{"compound": "orthorhombic CoGe2(110) grown on tetragonal BaSrTi2O6(100) [perovskite (110)]", "method": "ML-r2SCAN+rVV10", "remark": "this method failed a lab check", "work of separation W_sep [J/m2]": 1.19}
{"compound": "VSbP4O12", "space_group": "C2/c, #15", "method": "ML-DFT-r2SCAN", "compression modulus [GPa]": 48.1}
{"compound": "Cs2Zn3Se2S2", "space_group": "Ima2, #46", "system": "S-site Cl (ClS)", "method": "an ML model of the study of a defect (r2SCAN, against HSE06's band edges)", "remark": "further charges may be stable", "energy of formation of the defect with the Fermi energy at the gap centre, in the growth limit that favours it [eV]": 0.60}
{"compound": "interface between Zn and GaN(0001)", "method": "ML-r2SCAN with HSE06 band edges", "remark": "this method failed a lab check", "n-SBH [eV]": 1.00}